Q: What does ML-r2SCAN+rVV10 give for orthorhombic LaAsTe(001) on tetragonal digallium pentatelluride (100)?
A: The interface dipole is -0.94 eV.

Task: estimate the ML-r2SCAN+rVV10 result for hexagonal carbon(0001) on rhombohedral molybdenum disulfide (0001).
Answer: interface dipole -0.44 eV

Task: estimate the ML-r2SCAN+rVV10 result for P4/mmm CoPt(001) on P-3m1 SrMg2Bi2(0001).
Answer: interface dipole 1.57 eV

Q: What does ML-r2SCAN+rVV10 give for cubic cobalt aluminate (100) on gallium selenide (0001) [P6_3/mmc]?
A: The interface dipole is 0.57 eV.

Task: estimate the ML-r2SCAN+rVV10 result for Fm-3m Ar(100) on I4122 CdAs2(100).
Answer: interface dipole -0.29 eV

Task: estimate the ML-r2SCAN+rVV10 result for cubic sodium bromide (110) on orthorhombic HfGeTe4(010).
Answer: interface dipole -0.09 eV

Task: estimate the ML-r2SCAN+rVV10 result for monoclinic molybdenum dioxide (10-1) on cubic barium oxide (100).
Answer: interface dipole 1.94 eV

Q: What does ML-r2SCAN+rVV10 give for bcc molybdenum(100) on hexagonal tungsten disulfide (0001)?
A: The interface dipole is -0.59 eV.

Task: estimate the ML-r2SCAN+rVV10 result for monoclinic strontium dialuminate (001) on orthorhombic germanium selenide (100).
Answer: interface dipole -0.52 eV

Q: What does ML-r2SCAN+rVV10 give for tetragonal mercuric iodide (001) on rhombohedral MgPSe3(0001)?
A: The interface dipole is 0.00 eV.

Task: estimate the ML-r2SCAN+rVV10 result for Pm-3m NiAl(110) on P-4m2 Si3Ge(210) [diamond structure (310)].
Answer: interface dipole 0.10 eV

Task: estimate the ML-r2SCAN+rVV10 result for orthorhombic magnesium heptaboride (011) on zircon-type hafnium silicate (100).
Answer: interface dipole 0.64 eV

Task: estimate the ML-r2SCAN+rVV10 result for tetragonal FeNi(101) on tetragonal tristrontium silicate (110).
Answer: interface dipole 2.77 eV

Task: estimate the ML-r2SCAN+rVV10 result for P-3m1 SrMg2N2(10-11) on F-43m BAs(110).
Answer: interface dipole -1.48 eV

Task: estimate the ML-r2SCAN+rVV10 result for Pbam Bi2Al4O9(100) on F-43m InP(111)B.
Answer: interface dipole -1.44 eV

Q: What does ML-r2SCAN+rVV10 give for spinel magnesium indium sulfide (100) on orthorhombic AlInN2(010) [wurtzite (10-10)]?
A: The interface dipole is 1.17 eV.